Estimates, from a fitted model

compound | ML-estimated indentation hardness [GPa]
Al<sub>5</sub>Bi<sub>3</sub>O<sub>12</sub> = 9
HoPdO3 = 10
Cmcm CsSrErS3 = 2.1
CrBi = 1.8
CaRhBi = 3.2
MnVTiSi = 10
As<sub>0.8</sub>P<sub>0.2</sub>Sc = 6.7
P4/nmm NdFeSi = 7.8
PtGe<sub>0.07</sub>Ga<sub>0.93</sub> = 5.7
W<sub>0.05</sub>Os<sub>0.95</sub>Ga<sub>2</sub> = 6.9
PdGa<sub>2</sub> = 3.3
Cu2K3Sb5Te10 = 0.9
HgTe<sub>0.9</sub>S<sub>0.1</sub> = 0.38
CrMnCd<sub>4</sub>Ga<sub>2</sub> = 2.4
TiF = 5.6
MnSi<sub>2</sub> = 12